Surrogate-model predictions

ZnS(110) (F$\bar{4}$3m) on PdS$_2$(001) (Pbca)
functional: ML-predicted r²SCAN+rVV10
work of interfacial separation: 0.3 J/m2

YB$_2$(11$\bar{2}$0) (P6/mmm) on CuAlS$_2$(101) (I$\bar{4}$2d)
functional: ML-predicted r²SCAN+rVV10
remark: this method failed a lab check: work of separation
work of interfacial separation: 1.9 J/m2

NbAs(101) (I4$_1$md) on HfTe$_5$(010) (Cmcm)
functional: ML-predicted r²SCAN+rVV10
work of interfacial separation: 0.7 J/m2

ZrO$_2$(001) (P4$_2$/nmc) on Ga$_2$O$_3$(01$\bar{1}$2) (R$\bar{3}$c)
functional: ML-predicted r²SCAN+rVV10
work of interfacial separation: 2.4 J/m2